Surrogate-model predictions

With surrogate r2SCAN+rVV10, we obtain for Mg₂GeO₄(110) (Fd-3m) with a WC(10-10) (P-6m2) overlayer (remark: this method failed a lab check: work of separation) a work of separation of 1.4 J/m^2.
With surrogate r2SCAN+rVV10, we obtain for Ni₃P(110) (I-4) with a BaNb₄O₆(001) (P4/mmm) overlayer a work of separation of 1.6 J/m^2.
Calculations on Cu₂MgSiS₄(010) (Pmn2₁) with a KMgF₃(100) (Pm-3m) overlayer with surrogate r2SCAN+rVV10 yield a work of separation of 0.3 J/m^2.
Calculations on P63/mmc NbSe2(0001) on I4/mcm CoSn2(101) with surrogate r2SCAN+rVV10 yield a work of separation of 0.8 J/m^2.
Calculations on P4/mmm NbRu(110) on P63mc GaN(0001)B with surrogate r2SCAN+rVV10 (remark: this method failed a lab check: work of separation) yield a work of separation of 3.2 J/m^2.
With surrogate r2SCAN+rVV10, we obtain for the WSi₂(110)–La(111) interface (remark: this method has passed no lab check, and failed one on pairs that react) a work of separation of 2.9 J/m^2.
Calculations on I41/amd WB(001) on I-42d CuPN2(101) with surrogate r2SCAN+rVV10 (remark: this method failed a lab check: work of separation) yield a work of separation of 2.5 J/m^2.
With surrogate r2SCAN+rVV10, we obtain for the Co-terminated CoSi(111)–TiAl(101) interface (remark: this method has passed no lab check, and failed one on pairs that react) a work of separation of 3.5 J/m^2.
With surrogate r2SCAN+rVV10, we obtain for SrSn₂As₂(0001) (R-3m) with a VP(10-10) (P6₃/mmc) overlayer a work of separation of 0.7 J/m^2.
Calculations on BN(0001) (P6₃/mmc) with a Ti₂InN(0001) (P6₃/mmc) overlayer with surrogate r2SCAN+rVV10 (remark: this method failed a lab check: work of separation) yield a work of separation of 1 J/m^2.
Calculations on AgAlO₂(10-10) (P6₃/mmc) with an AgGaTe₂(110) (I-42d) overlayer with surrogate r2SCAN+rVV10 yield a work of separation of 0.6 J/m^2.
Calculations on KPrO₂(10-14) (R-3m) with a NaO(10-10) (P-62m) overlayer with surrogate r2SCAN+rVV10 yield a work of separation of 0.9 J/m^2.
Calculations on CaCrO₄(101) (I4₁/amd) with a Mo₃Si(110) (Pm-3n) overlayer with surrogate r2SCAN+rVV10 (remark: this method failed a lab check: work of separation) yield a work of separation of 2.3 J/m^2.
Calculations on NbGe₂(0001) (P6₂22) with a TaN(11-20) (P-6m2) overlayer with surrogate r2SCAN+rVV10 yield a work of separation of 3.6 J/m^2.
Calculations on GeO₂(110) (P4₂/mnm) with a TiS₂(0001) (P-3m1) overlayer with surrogate r2SCAN+rVV10 yield a work of separation of 0.3 J/m^2.
With surrogate r2SCAN+rVV10, we obtain for Ba₃V₂O₈(0001) (R-3m) with a ThOSe(001) (P4/nmm) overlayer a work of separation of 0.3 J/m^2.